Estimates, from a fitted model

Columns: ML-estimated bulk modulus [GPa]; ML-estimated formation enthalpy [eV atom⁻¹]; ML-estimated mean atomic volume [Å³]; ML-estimated melting temperature [K]
hexagonal Ti₆CoAs₂ (No. 189), 142 -0.72 15.65 2000
Sr₂Zn₂PdSe₂O₂, 70 -1.8 18.21 1500
Sr₃Si₉Mo₃₆C, 221 -0.18 15.65 2200
AgGe₂P₃, 80 -0.06 20.4 1000
Ir₀.₆₁₆₄Cr₀.₀₅₃₆S₂, 100 -0.48 17.23 1400
Mg₀.₆₅Fe₀.₁₂Ga₀.₃₅Ge₀.₈₉O₃, 149 -2.3 11.15 1700
Au₀.₂Pd₀.₈Te₂, 63 -0.26 24.5 980
Be₃Al₁.₉₈Cr₀.₀₂Si₆O₁₈, 177 -3.2 11.79 1900
TbNi₃B, 149 -0.49 12.45 1600
Sc₂Ir₂O₇, 222 -2.3 10.87 1900
tetragonal BaCO₂ (No. 140), 55 -2.2 16.36 1400
TaHg₃, 107 0.15 19.49 1100
MgAg₃(RhO₃)₂, 137 -1.0 12.41 1400
Cs₃CoC₂ClO₆, 31.1 -1.8 19.63 970
ErMoFe, 127 -0.08 17.76 1500
P₂N₃, 134 -0.31 9.88 1300